Estimates, from a fitted model

For each compound: ML-estimated thermal conductivity λ [W/m·K]; ML-estimated linear thermal expansivity [10⁻⁶/K]; ML-estimated shear modulus [GPa]; ML-estimated Debye temperature [K]
Dy3Zn3TeAs3O5, 1.93 11.7 41.9 276
Cd5P3PtClO14, 1.97 10.4 33.7 333
I41/a LiY0.2Lu0.8F4, 4.00 13.8 35.5 369
Ho3P4Os3, 9.8 9.0 74 310
Al0.77In0.23P0.8Sb0.2, 9.1 4.2 38.9 384
CuYTeO, 2.28 14.1 31.7 252
SnS0.13Se0.87, 1.07 16.3 19.3 193
V4Cd12GeTe9S11, 1.06 9.8 15.8 185
Cs3Bi2I6Br3, 0.201 35.2 6.8 111
Sc1.27Yb0.73Si2O7, 5.1 4.0 71 584
Na3Co2Ge2BO9, 1.98 13.9 33.9 439
Ba2Er0.06Yb0.94B2ClO6, 2.59 10.5 36.6 333
CsNaO (P4/nmm, tetragonal), 1.23 28.8 12.4 200
FeCu2Se2, 2.10 13.5 26.5 236
Ba2Sm2Ti2SnS11, 0.61 14.2 27.7 277
Gd3ZnBi5, 8.1 14.9 23.9 162
SrGe2O2N2, 4.60 7.7 51 425
Sr0.33Ba0.67O, 1.89 15.6 41.6 317
SnGe2.2Si0.8Te4, 0.88 14.1 15.1 184
Cs3ZnBr4NO3, 0.53 35.7 5.8 125
CeO4Sb (C2/c, monoclinic), 4.14 8.0 57 407
Ag3BiS3 (R3m, rhombohedral), 0.289 15.3 9.1 135
Eu3ClO4, 3.85 11.3 46.8 315
TaFeAs, 9.7 8.5 99 362
Ca4Ti3S10, 0.93 18.0 31.4 353
ClCo, 3.85 22.9 14.3 216
K3O7, 1.42 37.0 8.5 243